According to ML-r2SCAN, Yb5Al2O2 [Imma] has a bulk modulus of 60 GPa.
At the ML-r2SCAN level, Li2Tl5Ag3Mg2Hg2S14(601) [C222, No. 21] shows a surface energy of 0.4 J/m².
According to ML-r2SCAN, the a-SiO2/a-HfO2 heterostructure with a ternary oxide interlayer of 75 cation% Ta and 25 cation% Sr (remark: a learned potential made the glass; this method failed a lab check; the HfO2 is largely crystalline) has a threshold shift of -0.44 V.
According to ML-r2SCAN+rVV10, averaged at 300 K, Ba3SiGeS2O5 [P-1, No. 2] has a mean hole mass of 3 mₑ.
According to ML-r2SCAN+rVV10, La2SiO5(100)/Y3TaO7(100), lattice match 3 (remark: this method failed a lab check) has a work of separation of 1.7 J/m².
At the ML-r2SCAN+rVV10 level, Cr(110) on TiSi-ended Ti5Si3(10−11) (Mn5Si3 structure) (remark: this method failed a lab check) shows a work of separation of 3.6 J/m².
At the ML-PBEsol level, Ir2CuB2 [P-3m1, No. 164] shows a bulk modulus of 250 GPa.
According to ML-r2SCAN with HSE06's shift, Si0.47K0.34Na0.19O1.21 glass (remark: a learned potential made the glass; this method failed a lab check) has a predicted Tauc gap of 5.2 eV.
At the ML-r2SCAN+rVV10 level, a TiTe2 contact to ZrS3 monolayer shows a unrelaxed work of separation of 0.3 J/m².
According to ML-r2SCAN+rVV10 with HSE06 band edges, Ni3P(110)/Ag2SiO3(011) (remark: this method failed a lab check) has an electron barrier of 0.5 eV.
According to ML-HSE06 + SOC, the interface of Si0.125S0.75Sn0.125 with Si0.75Ge0.25, (001) orientation, at the in-plane lattice constant of Si0.75Ge0.25 (remark: this method failed a lab check) has an electron barrier from the first layer into the second of 0.0 eV.
According to ML-r2SCAN, amorphous Ti76B10Nb14 (remark: a learned potential made the glass; the modulus is about 15% above a fully relaxed glass's) has a Young's modulus of 100 GPa.